Rough figures, taken from calculations and perturbed at random

crystal & symmetry & case & method & remark & result \\
\hline
beta-gallia & C2/m & (Li$_{Ga}$ + Fe$_{Ga}$) complex & approximate HSE & - & E$_{b}$ (Fermi level at the host's own trapped hole's level, energy released on pairing) -0.39 eV \\
monoclinic zirconium oxide & P2$_{1}$/c & (Ga$_{Zr}$ + Al$_{Zr}$) complex & approximate HSE & - & E$_{b}$ ((Al$_{Zr}$–Ga$_{Zr}$)$^{2-}$ formed from Al$_{Zr}^{1-}$ + Ga$_{Zr}^{1-}$, energy released on pairing) 0.03 eV \\
gallium(III) nitride (GaN) & - & (V$_{N}$ + Sc$_{Ga}$) complex & approximate HSE & - & E$_{b}$ (neutral pair from neutral constituents, energy released on pairing) 0.54 eV \\
indium gallium zinc oxide (InGaZnO$_{4}$) & P2/m & (V$_{In}$ + W$_{In}$) complex, an ordered alloy & approximate HSE & W_In(+3) may not be converged & E$_{b}$ ((W$_{In}$–V$_{In}$)$^{1+}$ formed from W$_{In}^{3+}$ + V$_{In}^{2-}$, energy released on pairing) 3.42 eV \\